However they are worded, all statements below give machine-learned estimates of the named method's results, not calculations or measurements. Some random noise has been added.

For 3C-SiC with the Hf_i defect sitting right next to H on the C sublattice (remark: all defects neutral), ML-predicted HSE06 gives the binding energy as 4.2 eV.
Entry for monolayer MoS2 with an empty S lattice site sitting right next to the Hf adatom: ML-predicted HSE06 binding energy (separated minus paired, all defects neutral) = 2.7 eV.
In ML-predicted HSE06, the binding energy (separated minus paired, all defects neutral) associated with the La-on-Al substitution and the Ge-on-Al substitution on neighbouring sites in AlN is about 0.10 eV.
Checked the ML-predicted HSE06 neutral-pair binding energy (positive when the pair is more stable than its separate neutral parts) for one Ru atom in place of a host Al atom as a nearest neighbour of As on the O sublattice in θ-Al2O3 and got about 1.7 eV.
Based on ML-predicted HSE06, the binding energy for the nearest-neighbour configuration of one C atom in an interstitial position and vanadium occupying one Si site in β-Si3N4 (remark: all defects neutral) is estimated at 3.71 eV.
In the ML-predicted HSE06 description of the first-neighbour pair formed by one Cr atom in an interstitial position and the S_i defect in orthorhombic Si2N2O, the pairing energy (isolated neutral defects minus neutral pair, positive if bound) is about 4.8 eV.
System: Zr on the Ti sublattice in the first coordination shell of interstitial S in rutile TiO2; functional: ML-predicted HSE06; association energy (energy released on pairing, with all species neutral): about 0.5 eV.
For the complex binding energy (sum of the two neutral formation energies minus that of the neutral pair) of a pair of adjacent defects in wurtzite BeO comprising interstitial Na and a single F atom replacing O, ML-predicted HSE06 yields 1.67 eV.
Entry for the 1NN complex of one B atom in an interstitial position with Mn occupying one Zn site in ZnSe: ML-predicted HSE06 pair stabilization energy (energy saved by combining two neutral defects into a neutral complex) = about 2.3 eV.
